ML-RPBE gives the (022̄1) surface of rhombohedral Th₃ZrSn₄ (No. 166) a N adsorption energy (RPBE) of -1.6 eV.

an ML model of the study of adsorption in HSE06 (starting from r2SCAN+rVV10's structures) gives the (0001) surface of rhombohedral Ba₆Rh₂S (No. 148) an O adsorption energy (HSE06) of -1.7 eV.

ML-r²SCAN predicts that the (001) surface of tetragonal FePd₂Zn (No. 123) has a *CO adsorption energy ΔE from r2SCAN of -1.0 eV.

ML-RPBE predicts that the (001) surface of monoclinic Cu₅Ge (No. 12) has a S adsorption energy (RPBE) of -0.5 eV.

ML-RPBE gives the (20-1) surface of Sr8PN2 (C2/m) a N adsorption energy (RPBE) of -0.4 eV.

ML-r²SCAN predicts that the (100) surface of monoclinic CoRh₂Ir₈ (No. 12) has a ΔE_F* (r2SCAN) of -0.1 eV.

ML-r²SCAN gives the (111) surface of LaMg4Si2 (P42/mnm) a *CO adsorption energy ΔE from r2SCAN of -1.3 eV.

ML-r²SCAN predicts that the (011) surface of orthorhombic YAg₅Zn₇ (No. 44) has a *CO adsorption energy ΔE from r2SCAN of -1.0 eV.

an ML model of the study of adsorption in HSE06+D4 (starting from r2SCAN+rVV10's structures) gives the (201) surface of orthorhombic Ti₃TaN₄ (No. 65) a HSE06-D4 adsorption energy of CO of -1.0 eV.

an ML model of the study of adsorption in HSE06+D4 (starting from r2SCAN+rVV10's structures) predicts that the (010) surface of triclinic Sr₉Ca₃Ga₄Sb₃As₉ (No. 2) has an energy of adsorption of sulfur from D4-corrected HSE06 of -1.4 eV.

ML-RPBE predicts that the (110) surface of orthorhombic LaSb₆P₆ (No. 25) has a H adsorption energy (RPBE) of -0.1 eV.

ML-BEEF-vdW, on RPBE's structures predicts that the (10-10) surface of Au2SrSb (P-6m2) has a BEEF-vdW-computed energy of adsorption for HCOO of -2.1 eV.

ML-RPBE predicts that the (110) surface of orthorhombic Co₂Os₂O₇ (No. 43) has an O adsorption energy (RPBE) of 1.1 eV.

ML-r²SCAN gives the (110) surface of orthorhombic Nb₂InBTe₈ (No. 31) a ΔE_H* (r2SCAN) of 0.3 eV.

an ML model of the study of adsorption in HSE06 (starting from r2SCAN's structures) predicts that the (112̄0) surface of rhombohedral Mg₃V₂ZnCo₄O₁₄ (No. 161) has an adsorption energy E_ads of NH₃ calculated with the HSE06 hybrid functional of -1.6 eV.

an ML model of the study of adsorption in HSE06 (starting from r2SCAN's structures) predicts that the (111) surface of cubic CaIrTi₃ (No. 221) has a S adsorption energy (HSE06) of -3.7 eV.